About these data: all values are estimated by a machine-learned model of the named method and are neither calculated nor measured. Some random noise has been added.

Entry for the 1NN complex of Cr at a site normally held by Ge with one P atom in place of a host Ge atom in SiGe, ordered as zinc blende (the real alloy is random): estimated HSE06 binding energy (drop in energy from two distant neutral defects to one neutral pair) = about 1.2 eV.
The estimated HSE06 prediction for the interstitial binding energy (relative to the existing neutral cluster and a distant neutral interstitial, positive if bound) of one Li atom in an interstitial position bound to a vacancy whose nearest neighbours include four Ge in silicon is about 1.6 eV.
Estimated HSE06 puts the neutral-pair binding energy for a defect pair in SiGe (F-43m) with an interstitial Pd atom next to Re occupying one Ge site at about 1.5 eV.
Estimated HSE06 binding energy (energy released when two neutral defects form a neutral pair) for an extra Zn atom between lattice sites next to an extra Mn atom between lattice sites in Si (Fd-3m): 1.30 eV.
For the Au interstitial and Mg at a site normally held by Ge in adjacent positions in the Ge (Fd-3m) lattice (remark: all defects neutral), we find the estimated HSE06 defect-pair binding energy to be 2.6 eV.
Density functional theory with estimated HSE06 puts the pairing energy (isolated neutral defects minus neutral pair, positive if bound) for the nearest-neighbour configuration of a single Sb atom replacing Si and substitutional Pd in silicon at 1.9 eV.
The entry for substitutional W directly beside one Zr atom in place of a host Ge atom in germanium records the estimated HSE06 neutral-pair binding energy (positive when the pair is more stable than its separate neutral parts) as 1.60 eV.
In estimated HSE06, the defect-pair binding energy associated with the Sc interstitial with Be occupying one Si site as its nearest neighbour in SiGe, ordered as zinc blende (the real alloy is random) (remark: all defects neutral) is 2.04 eV.
The short answer is that the estimated HSE06 pairing energy (isolated neutral defects minus neutral pair, positive if bound) for a single Al interstitial directly beside the Fe_Ge substitutional defect in SiGe is 3.0 eV.
The predicted pair binding strength (energy by which the neutral pair lies below its separate neutral constituents) for B at a site normally held by Ge directly beside the S_i defect in SiGe, ordered as zinc blende (the real alloy is random), using estimated HSE06, is 0.83 eV.
The estimated HSE06 result for the binding energy (drop in energy from two distant neutral defects to one neutral pair) of the 1NN complex of Au substituting for Ge with a substitutional O atom in Ge (Fd-3m) is 1.2 eV.
In estimated HSE06, the pairwise binding energy associated with germanium with the B interstitial sitting right next to Sn substituting for Ge (remark: all defects neutral) is 0.57 eV.
As for the dopant-decorated vacancy AsV in Si after capturing interstitial Pd, the capture energy (drop in energy on adding one neutral interstitial to the neutral cluster) with estimated HSE06 comes out at 3.56 eV.
Evaluating the binding energy for Li on a host lattice site next to substitutional Ga on the Ge site in Ge (Fd-3m) (remark: all defects neutral) with estimated HSE06 gives 0.44 eV.
In the estimated HSE06 description of a cluster of two B and one Ga substituted next to a vacancy in Ge, the total binding energy (neutral cluster relative to all its separate neutral parts, positive if bound) is about 0.2 eV.
